C$_{15}$H$_{15}$N$_{3}$O$_{2}$S [P$\bar{1}$, no. 2]
functional: ML-r2SCAN+rVV10
hole mass: 9.5 m_e

amorphous As55Te45
functional: an ML model of a learned potential
density: 5.28 g/cm³

Ga$_{4}$OPd [Cmcm, no. 63]
functional: ML-r²SCAN
shear modulus: 34.6 GPa

Al-Sr-Si-O-N glass (cation ratio Al:Sr:Si = 63:26:11, N/(N+O) = 0.47)
functional: ML-r²SCAN
remark: a learned potential made the glass
static dielectric constant: 10.7

Co$_{2}$MnSb [I$\bar{4}$, no. 82]
functional: ML-r²SCAN
estimated band gap: 0.00 eV

cubic CaF$_{2}$(111) deposited on hexagonal Pd$_{2}$Si(11$\bar{2}$1)
functional: ML-r2SCAN+rVV10
remark: this method failed a lab check
work of separation: 0.61 J/m²

C$_{10}$H$_{16}$Mo$_{2}$N$_{2}$O$_{2}$ [C2/c, no. 15]
functional: ML-r2SCAN+rVV10
electron effective mass: 7.6 m_e

C$_{19}$H$_{11}$Br$_{2}$NO [P$\bar{1}$, no. 2]
functional: ML-r2SCAN+rVV10
electron effective mass: 6.1 m_e

HfLa$_{3}$O$_{3}$Te$_{6}$Tl$_{6}$ [Cmcm, no. 63], point defect V$_{\mathrm{Tl}}^{0}$, μ_Tl at the Tl-rich limit
functional: ML-r2SCAN+rVV10
formation energy: 0.36 eV

Au$_{2}$Bi$_{12}$NiRh [I4/mmm, no. 139]
functional: ML-r²SCAN
resistivity at 300 K: 61 μΩ cm

Ge$_{2}$La [I4/mmm, no. 139], (001) face
functional: ML-r²SCAN
work function: 4.61 eV

Sr3Ca2Ge2N6 [C2/c]
functional: ML-HSE06
estimated band gap: 2.87 eV